Crystal, Space group, Case, Theory, Remark, Result
ordered In₀.₅Al₁.₅Te₃, P3₂, -, ML-r2SCAN, -, high-frequency dielectric constant ε∞ (r2SCAN) 7.61
CeMn2Ge4O12, P4/nbm, -, ML-HSE06, -, predicted band gap 1.85 eV
largely disordered BaZr on an a-Al₂O₃ substrate, -, -, ML-r2SCAN, a learned potential made the glass; this method failed a lab check, "Φm,eff 3.14 eV"
amorphous Si13Ge6Se81, -, -, ML-r2SCAN+rVV10, a learned potential made the glass, modulus of elasticity 11.8 GPa
dicesium zinc tetrachloride, Pnma, -, ML-r2SCAN and r2SCAN+rVV10, -, static k value 6.6
MgFe2O4, R-3m, (11-26) surface, ML-r2SCAN, -, valence band maximum below the vacuum level 5.24 eV
CuTlLaTe₄, P6₃mc, -, ML-r2SCAN+rVV10, -, predicted band gap 0.00 eV
Tm₃Ta₃S₉O₄, C2/m, (31-1) slab, ML-r2SCAN+rVV10, -, γ_surf 0.67 J/m2
CoSiTe₄, Cmcm, -, ML-r2SCAN+rVV10, -, formation enthalpy -0.05 eV atom⁻¹
CsSc(CO₃)₂, C2/c, (10-1) slab, ML-r2SCAN, -, valence band maximum below the vacuum level 6.31 eV
ScSi on O-terminated diamond(110), -, -, ML-r2SCAN, -, interface energy per unit area -4.09 J/m2
SrBeSb₂, Pnma, -, ML-r2SCAN+rVV10, -, ħω_p 1.18 eV